formula & symmetry & system & method & result \\
\hline
RhPdAl2 (102) surface & P4/mmm & - & ML-r²SCAN & work function 4.87 eV \\
Nb7Te6 & P-1 & Nb and Te on each other's sites, charge: 0 & ML-r2SCAN+rVV10 & energy to exchange two nearby atoms 3.60 eV \\